# Approximate values from a learned model for real and hypothetical materials

ML-r²SCAN+rVV10 run on bilayer LiCl(H2O)2 (remark: this method failed a lab check) finished: ideal work of separation = 0.450 J/m2
ML-r²SCAN run on AsBe2Ge2P3 (Cmce) finished: electronic part of the relative permittivity (ε_el) = 10.3
ML-r²SCAN+rVV10 run on RbNa2Ag9As34 (I41/amd) finished: bulk elastic modulus = 48.0 GPa
ML-RPBE run on BCTi2 (Cmcm), (010) slab finished: CO adsorption energy using the revised PBE functional of Hammer, Hansen and Nørskov = -2.34 eV
ML-r²SCAN run on Ti4V2Mo5 (P-1) finished: plasma energy = 3.93 eV
ML-r²SCAN+rVV10 with HSE06 band edges run on cubic LiF(100)/cubic ScNiSb(100) interface finished: valence band lineup (film measured from the substrate) = -6.72 eV
ML-r²SCAN+rVV10 run on TlAgInCl6 (C2) finished: electron effective mass = 10.5 mₑ
ML-r²SCAN+rVV10 run on K2Ti3Pb2O9 (I-42m), (110) surface finished: ionization potential = 5.26 eV
ML-r²SCAN+rVV10 with HSE06 band edges run on germanium diselenide (Fdd2), germanium-site aluminum (Al_Ge) (remark: further charges may be stable) finished: trap level E_t − E_v (0/-) = 0.70 eV
ML-HSE06 + SOC run on In0.5625Ga0.4375As/InP on GaP0.25Sb0.75(001) (remark: this method failed a lab check) finished: valence band lineup (first layer measured from the second layer) = 0.41 eV
ML-r²SCAN run on Ta2Si4Mo3Pt9 (P3m1) finished: plasma energy = 2.42 eV
ML-r²SCAN run on amorphous Fe0.87Y0.13 alloy (remark: a learned potential made the glass; the modulus is about 15% above a fully relaxed glass's) finished: elastic modulus = 107 GPa
ML-r²SCAN run on sodium hexafluoroniobate (P4_2/mcm) finished: predicted bandgap energy = 6.26 eV
ML-HSE06 run on HfZrSnO6 (P42nm), (110) surface, from the bulk band edges finished: ionization potential = 8.68 eV
ML-HSE06 run on Al2O6SnZn (P-1), (2-11) slab, from the bulk band edges finished: ionization potential = 8.44 eV
ML-r²SCAN+rVV10 with HSE06 band edges run on HfO6Pt2 (P4_2/mnm), platinum self-interstitial (Pt_i), under the most favorable growth conditions for the defect (remark: further charges may be stable) finished: ΔH_f (E_F = E_VBM + E_g/2) = 4.78 eV